Neural-network predictions for possibly hypothetical materials (not first-principles results).

crystal	symmetry	case	theory	remark	result
MgAg2Sb6	C2/m	-	ML-r²SCAN	-	ΔHf 0.02 eV atom⁻¹
amorphous aluminum hafnium zirconium oxide (Al0.65Hf0.19Zr0.16O1.675)	-	-	ML-r2SCAN+rVV10	a learned potential made the glass	gravimetric density 5.09 g/cm³
V2Zr2O9	Fdd2	-	ML-HSE06	-	static dielectric constant 17.0
amorphous Zr71Y29 oxide	-	-	ML-r2SCAN with HSE06's shift	a learned potential made the glass; this method failed a lab check	predicted optical band gap Eg from the Tauc plot 5.16 eV
ordered In0.2Al0.8As	Imm2	Al_i defect, in the growth that favours it most	ML-r2SCAN+rVV10 with HSE06 band edges	further charges may be stable	defect formation energy at mid-gap 3.48 eV
amorphous aluminum silicon lithium oxide (Al0.49Si0.37Li0.14O1.545)	-	-	ML-r2SCAN+rVV10	a learned potential made the glass	gravimetric density 2.61 g/cm³
Pr3TmGa4S3O9	P1	-	ML-r²SCAN	4f levels left out	predicted VBM–CBM gap 3.18 eV
Hf2NdMn	Cmcm	-	ML-r²SCAN	4f levels left out	predicted VBM–CBM gap 0.00 eV
Ba3Ca2Ge2N6	C2/m	(11-2) surface	ML-r²SCAN	-	ionisation energy 2.43 eV
Ra2InNbO6	Fm-3m	v_Nb (q = 0) defect, Nb-rich	ML-r²SCAN	-	formation enthalpy 15.92 eV
Y5Ta2Nb2Si6	P2/c	-	ML-PBEsol	-	bulk modulus K 120 GPa
Ca4InSn3	Pmm2	-	ML-r²SCAN	-	predicted VBM–CBM gap 0.00 eV
Sc2Si3H2O8	I4/mmm	v_H (q = 0) defect, H-rich	ML-r²SCAN	-	formation enthalpy 2.07 eV
amorphous Se-Te-Ga-Sb (23 at.% Te, 18 at.% Ga and 8 at.% Sb, balance Se)	-	-	an ML model of a learned potential	-	specific mass 5.02 g/cm³
C14H14O2Se	P-1	-	ML-r2SCAN and r2SCAN+rVV10	-	static dielectric constant 3.93
Pm-3m CuAu3(100) on Pmna PdP2O6(010), fit 2	-	-	ML-r2SCAN+rVV10	this method failed a lab check	work of separation per unit area 0.91 J/m^2
ZrRh3 on Ge(111)	-	-	ML-r²SCAN	-	interfacial energy per unit area (γ_int) 0.02 J/m^2
K2RbCa3Re3O15	P21	-	ML-r2SCAN+rVV10	-	bulk modulus K 44.7 GPa
ordered Zr0.2Hf0.8C	R-3m	-	ML-r2SCAN, quasi-harmonic to first order	-	r²SCAN orientation-averaged coefficient of linear thermal expansion at room temperature 5.6 ppm/°C
crystalline HfTaC2–a-ZrO2 interface	-	-	ML-r²SCAN	a learned potential made the glass; this method failed a lab check	Φm,eff 3.83 eV
amorphous tellurium tin zinc aluminum oxide (Te0.5Sn0.3Zn0.14Al0.06O1.83)	-	-	ML-r2SCAN+rVV10	a learned potential made the glass	modulus of elasticity in tension 66 GPa
AgAuInAlTe4	I-4	-	ML-r2SCAN+rVV10	-	shear modulus G 15.7 GPa
tetragonal BaTiO3(100) with a cubic NaBr(100) overlayer, coincidence cell 2	-	-	ML-r2SCAN+rVV10 with HSE06 band edges	-	valence band discontinuity ΔEv (positive if higher in NaBr) 0.89 eV
amorphous Se-As-Te-Sb (27 at.% As, 26 at.% Te and 7 at.% Sb, balance Se)	-	-	ML-r2SCAN+D3	a learned potential made the glass	energy of formation (E_form) 0.01 eV atom⁻¹
Ba3V2O8	Cmce	Va_O (q = 0) defect, O-rich	ML-r2SCAN+U	-	formation enthalpy 5.50 eV
Ge/GaAs0.4375P0.5625 on GaAs(001)	-	-	ML-HSE06+SOC	this method failed a lab check	valence band discontinuity ΔEv (positive if higher in Ge) 0.72 eV
Tl2Te3	Cc	-	ML-HSE06, on the structure from r2SCAN	-	ε∞ (HSE06) 15.2
amorphous silicon tantalum boron oxide (Si0.51Ta0.25B0.24O2.005)	-	-	ML-r2SCAN+rVV10	a learned potential made the glass	gravimetric density 3.60 g/cm³
Ca6GaCo4Si4	P321	-	ML-r²SCAN	-	bulk modulus K 59 GPa
pyroxene-type BiGaO3(010) with an orthorhombic perovskite NaMgF3(001) overlayer	-	-	ML-r2SCAN+rVV10 with HSE06 band edges	-	valence band discontinuity ΔEv (positive if higher in NaMgF3) -4.46 eV
MnBeTeI	R3m	(11-20) surface	ML-r2SCAN+rVV10	-	surface energy σ 0.42 J/m^2
ScAl2N3	Immm	-	ML-HSE06	-	predicted VBM–CBM gap 2.57 eV